Estimated by a model fitted to DFT

Q: What does ML-r2SCAN+rVV10 give for P-421c Pd4S(001) on Pnma TcP3(100) (remark: this method failed a lab check: work of separation)?
A: The interfacial work of separation is 3.1 J/m^2.

Task: estimate the ML-r2SCAN+rVV10 result for V(100) on CaSnF6(01-12) (remark: this method failed a lab check: work of separation).
Answer: interfacial work of separation 2.9 J/m^2

Task: estimate the ML-r2SCAN+rVV10 result for LiTl(100) on Co2FeAl(111).
Answer: interfacial work of separation 2.5 J/m^2

Task: estimate the ML-r2SCAN+rVV10 result for β-W(100) on Cu15Si4(100).
Answer: interfacial work of separation 4.4 J/m^2